Compound, Space group, Method, Distance to the next valence band [eV]
HgK2CsH5, I4/mcm, ML-r2SCAN, 0.755
HfZn2F8, C2/m, ML-r2SCAN, 0.027
LiZnAlCl6, P312, ML-r2SCAN, 0.007
Cr2SnO4, I41/a, ML-r2SCAN, 0.049